README: all listed values are machine-learned estimates of what the stated method would give and should not be cited as calculations or measurements. Some random noise has been added.

Note on an interface holding an amount of oxygen equivalent to 0.58 ML between W(110) and rutile-type IrO$_{2}$(100) (remark: this method has passed no lab check, and failed one on pairs that react): relaxed separation work with surrogate r²SCAN+rVV10 is 1.8 J m-2.
In the case of the Mo_i defect at the interface that SiGe(001) forms with a-Al$_{0.9}$Mg$_{0.1}$O$_{1.45}$ (remark: an idealized interface; a learned potential made the glass), the interface segregation energy from surrogate r2SCAN is -0.3 eV.
Here the interfacial segregation energy for the zirconium interstitial at the interface of Si(001) with an overlayer of RhGe (remark: an idealized interface) is given by surrogate r2SCAN as about -2.8 eV.
Entry for the ZrAs/Si(111) heterointerface hosting indium occupying one Si site (remark: an idealized interface): surrogate r2SCAN segregation energy = -0.86 eV.
If you need the attachment energy (one extra neutral interstitial joining a neutral cluster, positive if bound) for tungsten at an interstitial site bound to the B4V complex in α-germanium, surrogate HSE06 gives about 5.0 eV.
For a vacancy–Na defect pair (V_Si–Na_Ge) in zinc-blende Si0.5Ge0.5 (an ordered alloy), the pairing energy (neutral defects, energy released on pairing) expected from surrogate HSE06 is 3.1 eV.
Using surrogate r2SCAN, we find that the energy of segregation (dopant at the optimal interface site minus dopant in the semiconductor) for boron on a host lattice site at an interface site in the Y$_{2}$Au/Si(001) stack (remark: an idealized interface) is -1.5 eV.
Within surrogate HSE06, the neutral binding energy (referenced to the two isolated neutral defects, positive if pairing is favoured) for the lithium-on-W substitution directly beside an added zinc atom on top of the layer in ML WSe$_{2}$ comes to about 2.0 eV.
What does surrogate r2SCAN give for the relaxed interfacial work of separation of an overlayer of Os(0001) on ZrO2-terminated cubic perovskite-type BaZrO$_{3}$(001) with an amount of nitrogen equivalent to 0.59 ML at the buried interface (remark: not checked against measurements)? about 0.8 J m-2.
